ML-HSE06 hybrid DFT gives Lu4Hf8Sn3RuO30 (space group P-1) a predicted electronic band gap of 2.56 eV. ML-DD-RSH-CAM with spin-orbit coupling predicts that triclinic C15H19N (space group P-1) has a predicted electronic band gap of 5.93 eV.